Predictions of a model fitted to DFT for possibly hypothetical materials:

Compound & Symmetry & Functional & Elastic constant (C11) [GPa] \\
\hline
Pd$_{6}$CuAl$_{2}$Sc$_{3}$Mg$_{4}$ & P-6m2, no. 187 & ML-r2SCAN & 156 \\
ZnRhNiLa & R3m, no. 160 & ML-r2SCAN & 156 \\
AlMg$_{3}$Ba$_{2}$ & R-3m, no. 166 & ML-r2SCAN & 50 \\
GaHgAu$_{2}$Mg & P3m1, no. 156 & ML-r2SCAN & 123 \\
Pd$_{3}$In$_{4}$Sc$_{6}$Hf$_{8}$ & P2$_{1}$/m, no. 11 & ML-r2SCAN & 159 \\
Au$_{2}$Ni & Pnnm, no. 58 & ML-r2SCAN & 209 \\
Hf$_{4}$La$_{3}$N$_{3}$ & P2$_{1}$/c, no. 14 & ML-r2SCAN & 179 \\
CrMnHo$_{2}$TeO$_{7}$ & P1, no. 1 & ML-r2SCAN & 265 \\
Au$_{3}$F$_{8}$ & P2$_{1}$/c, no. 14 & ML-r2SCAN & 46 \\
CoTi$_{3}$Sn$_{2}$P$_{6}$S$_{24}$ & P-3m1, no. 164 & ML-r2SCAN+U & 68 \\
Fe$_{4}$Al$_{2}$Nb$_{8}$B$_{23}$ & Amm2, no. 38 & ML-r2SCAN & 541 \\
Mn$_{2}$Sc$_{5}$Sb & I4/mcm, no. 140 & ML-r2SCAN & 112 \\
Sn$_{2}$Rh$_{3}$Sc & P6mm, no. 183 & ML-r2SCAN & 250 \\
GaNiFe$_{3}$ & Cm, no. 8 & ML-r2SCAN & 264 \\
SnRh$_{2}$Ca$_{6}$ & Immm, no. 71 & ML-r2SCAN & 63 \\
Sn$_{2}$GdSi$_{2}$ & P4/nmm, no. 129 & ML-r2SCAN & 101 \\
Pd$_{6}$Sc$_{2}$B & R-3m, no. 166 & ML-r2SCAN & 234 \\
PtPdCo & C2/m, no. 12 & ML-r2SCAN & 339 \\
Pt$_{5}$Li$_{5}$Rb$_{3}$Cs$_{2}$Cl$_{30}$ & P-1, no. 2 & ML-r2SCAN+rVV10 & 32 \\
TiHf$_{3}$O$_{8}$ & R-3m, no. 166 & ML-r2SCAN & 430 \\
SnFe$_{2}$Ti$_{2}$Sc$_{2}$Mg & I4/m, no. 87 & ML-r2SCAN & 136 \\
La2Ru2Al & Cmce & ML-r2SCAN & 124 \\
W$_{3}$TiB$_{4}$ & Pmm2, no. 25 & ML-r2SCAN & 604 \\
V$_{2}$Ti$_{4}$SiAs$_{2}$ & P-62m, no. 189 & ML-r2SCAN & 260 \\